Estimated by a model fitted to DFT

Crystal, Case, Functional, Remark, Result
zinc-blende ZnS, Zn-site Zr with an adjacent Zn vacancy in charge state 0, estimated r2SCAN, -, diffusion barrier 1.56 eV
ferroelectric orthorhombic HfO2, Ta replacing a Hf atom beside substitutional Be on the Hf sublattice, ML-estimated HSE06, shallow levels aren't counted, ε(-2/-3) above the valence band maximum 5.47 eV